Calculated results with some random noise added

C on O's site next to Sr on Hf's site in monoclinic HfO2 was studied in approximate HSE06 (remark: the host may rearrange around Sr_Hf(0)), where its neutral complex dissociation energy equals 4.75 eV.